ML-r²SCAN with HSE06 band edges predicts that TiSe on AlP(001) (remark: this method failed a lab check) has a Schottky barrier height for electrons of 0.76 eV.
ML-r²SCAN with HSE06 band edges gives VNi2Ga on ZnO(10-10) (remark: this method failed a lab check) a Schottky barrier height for electrons of -0.18 eV.